A machine-learned model estimated all of the following values to approximate the stated functional; they are not calculations or measurements. Some random noise has been added.

Estimated separation energy per unit area (after relaxation, impurity kept on the side that minimizes the energy) for NiAl(110) on TiC(110) with 1.1e15 aluminum atoms per square centimetre where the two meet (remark: this method has passed no lab check, and failed one on pairs that react) (surrogate r2SCAN+rVV10): about 2.55 J m⁻².
As for Sn(100) on β-silicon nitride-type Si3N4(0001) with a sheet density of 5.3e14 carbon atoms per cm² where the two meet (remark: not checked against measurements), the work of adhesion (energy per area to part the interface into relaxed surfaces, leaving the impurity where the energy is lower) with surrogate r²SCAN comes out at 0.57 J m⁻².
As for Pt3Sn(111)/O-terminated PdCoO2(0001) with 7.9 atoms/nm² of fluorine between film and substrate (remark: this method has passed no lab check, and failed one on pairs that react), the relaxed separation energy per unit area with surrogate r2SCAN+rVV10 comes out at 0.6 J m⁻².
In surrogate r2SCAN+rVV10, the interfacial work of separation (both surfaces relaxed, impurity retained by the one that binds it more strongly) associated with a film of Mg(0001) on YSi(010) with sulfur at an areal density of 8.1 nm^-2 at the interface (remark: this method has passed no lab check, and failed one on pairs that react) is 1.2 J m⁻².
[surrogate r²SCAN] The relaxed film-substrate work of separation for CuAu(101) bonded to LiF(001) with zirconium at 6.3 atoms per nm² in between (remark: not checked against measurements) is about 0.9 J m⁻².
If you need the interfacial work of separation for Mo(110)/LaScO3(001) with an amount of hydrogen equivalent to 3/4 ML between film and substrate (remark: not checked against measurements), surrogate r²SCAN gives 0.7 J m⁻².
The surrogate r2SCAN+rVV10 result for the interfacial work of separation of Al(111) in contact with V-terminated VB2(0001) across an interface containing 11.4 atoms/nm² of carbon (remark: this method has passed no lab check, and failed one on pairs that react) is 4.4 J m⁻².
According to surrogate r2SCAN+rVV10, the relaxed separation work for Sn(100) on B-terminated ZrB2(0001) with 6.2 silicon atoms per square nanometre trapped beneath the film (remark: this method has passed no lab check, and failed one on pairs that react) equals 1.2 J m⁻².
For reference, the surrogate r2SCAN+rVV10 interfacial work of separation for a film of Sc(0001) on MgAl2O4(001) with fluorine impurities at 6.1e14 cm⁻² at the interface (remark: this method failed a lab check: a work of adhesion's change between two substrates) is 0.7 J m⁻².
Next is TiAl(101) in contact with IrO2(100) across an interface containing 2.8e14 atoms/cm² of fluorine (remark: not checked against measurements), where surrogate r²SCAN puts the relaxed adhesion energy (work per area to split the interface, minimized over which surface keeps the impurity) at 4.4 J m⁻².
The work of separation (relaxed, with the impurity staying on whichever surface gives the lower energy) for Cu(111) deposited over oxygen at 6.6 atoms per nm² on SrO-terminated SrTiO3(001) (remark: this method failed a lab check: a work of adhesion's change between two substrates), according to surrogate r2SCAN+rVV10, is about 1.35 J m⁻².
Our surrogate r²SCAN estimate of the relaxed adhesion energy (work per area to split the interface, minimized over which surface keeps the impurity) for the AgMg(110)/LaScO3(100) boundary decorated with boron at a coverage of 0.33 ML (remark: not checked against measurements) is about 1.09 J m⁻².
According to surrogate r2SCAN+rVV10, the work of separation for the Ni(001)/LiTaO3(11-20) interface after the addition of 12.3 atoms/nm² of aluminum (remark: this method failed a lab check: a work of adhesion's change between two substrates) equals about 1.74 J m⁻².
Property: relaxed work of adhesion; system: a layer of Ag(001) on a substrate of MgF2(100) with 6.0e14 aluminum atoms per square centimetre sandwiched between them (remark: not checked against measurements); surrogate r²SCAN value: 0.40 J m⁻².
